Properties predicted by machine learning for known or invented materials (not first-principles results)

| compound | space group | theory | universal anisotropy index |
|---|---|---|---|
| MoPd4 | I4/m | ML-r2SCAN meta-GGA | 0.78 |
| CaSc5Se8 | I-4 | ML-r2SCAN+rVV10 | 0.44 |
| Mn3Be2 | P4/mbm | ML-r2SCAN meta-GGA | 0.53 |
| TlW6O17 | P-3m1 | ML-r2SCAN+U | 2.21 |
| LaCaPd4Pt4 | P4/mmm | ML-r2SCAN meta-GGA | 0.43 |
| Zr2VCu6 | P6/mmm | ML-r2SCAN meta-GGA | 0.38 |
| LiMnZn2 | Fm-3m | ML-r2SCAN meta-GGA | 4.7 |
| Sc2HfIr9 | P4/mmm | ML-r2SCAN meta-GGA | 0.76 |
| Nb6MnAl | Pm-3 | ML-r2SCAN meta-GGA | 0.207 |
| V2ZnAl | P4/mmm | ML-r2SCAN meta-GGA | 3.5 |
| Ba3Sc2As4 | P1 | ML-r2SCAN+rVV10 | 0.70 |
| Zr3GeC | Pm | ML-r2SCAN meta-GGA | 0.280 |
| YMg2Al | Pmmm | ML-r2SCAN meta-GGA | 2.19 |
| MnAuSe4 | P2/m | ML-r2SCAN meta-GGA | 1.91 |
| La3Rh2Si4 | C2/m | ML-r2SCAN meta-GGA | 0.55 |
| Au3SnBi2 | Cmcm | ML-r2SCAN meta-GGA | 1.53 |
| MgRhPt2 | Cmmm | ML-r2SCAN meta-GGA | 0.50 |
| HfRh5Zn4 | P4/mmm | ML-r2SCAN meta-GGA | 0.41 |
| MgRhPd | Imma | ML-r2SCAN meta-GGA | 0.54 |
| K9Na6Si3Ge2O15 | C2/m | ML-r2SCAN+rVV10 | 0.45 |
| Sr7ScSb15O46 | I4/mmm | ML-r2SCAN meta-GGA | 0.75 |
| Ta3Mg | Pm-3n | ML-r2SCAN meta-GGA | 0.97 |
| Sc7SiSe5 | Cmcm | ML-r2SCAN meta-GGA | 0.45 |
| SmCoSi | P4/nmm | ML-r2SCAN meta-GGA | 1.40 |
| Sc6Te2O | C2/m | ML-r2SCAN meta-GGA | 0.49 |
| Ca3ZnSi3 | C2/m | ML-r2SCAN meta-GGA | 0.158 |
| Ni3AsSnS2 | R-3m | ML-r2SCAN meta-GGA | 0.57 |
| Ru3Ga2Al2 | R-3m | ML-r2SCAN meta-GGA | 0.89 |
| La2CuBi2 | C2/m | ML-r2SCAN meta-GGA | 0.41 |
| palladium pernitride | Pa-3 | ML-r2SCAN meta-GGA | 1.35 |
| Sc3Au5 | P4/mmm | ML-r2SCAN meta-GGA | 1.17 |
| Sc3In2Ag2 | C2/m | ML-r2SCAN meta-GGA | 1.39 |